ML-r2SCAN+rVV10 predicts that SiBC:H glass (70 at.% Si, 15 at.% B, 8 at.% C and 7 at.% H, density 2.268 g/cm³) (remark: a learned potential made the glass) has a formation energy of 0.29 eV/atom.
ML-DFT (r2SCAN) gives the (100) facet of Ra4SbI5 (space group C2/m, #12) a surface energy of 0.15 J/m2.
ML-DFT (r2SCAN) predicts that the interchange of one Sn atom and one Mn atom in Mn5Sn3 (space group I4/mcm, #140) (charge: 0) has an energy to exchange two nearby atoms of 1.11 eV.
ML-DFT (r2SCAN) gives Te in Ni at 550 K a free energy of segregation to grain boundaries of -0.93 eV.
ML-DFT (r2SCAN) predicts that the (001) facet of V21C20H (space group C2/m, #12) has a work function of 4.18 eV.
ML-r2SCAN+rVV10 gives a film of Tl(0001) on WSi2(001) (molybdenum disilicide type) (remark: this method failed a lab check) a work of separation of 1.42 J/m².
ML-DFT (r2SCAN) gives Y2Pd4GaSi3 (space group P-4m2) a predicted band gap of 0.00 eV.
ML-DFT (r2SCAN) predicts that the crystalline Ti3ZrN4/amorphous ZrO2 interface, interfacial oxygen 2 nm⁻² (remark: a learned potential made the glass) has a unrelaxed work of separation of 3.68 J/m².